{"formula": "TaCu", "sg": "Pm-3m", "case": "(221) surface", "xc": "ML-DFT (r2SCAN)", "E_vac − E_F [eV]": 4.24}
{"formula": "(111) cubic Mg4PtRh6P6 surface", "sg": "Im-3m, cubic", "xc": "ML-DFT (r2SCAN)", "ΔE_ads(NH3) at the r²SCAN level [eV]": -1.10}
{"formula": "hexagonal Y4Ni3Te4Se8S", "sg": "P-62m, hexagonal", "xc": "ML-DFT (r2SCAN)", "formation energy per atom [eV/atom]": -1.10}
{"formula": "rhombohedral Ta3MoS8", "sg": "R3m, rhombohedral", "xc": "ML-r2SCAN+rVV10", "incompressibility [GPa]": 54}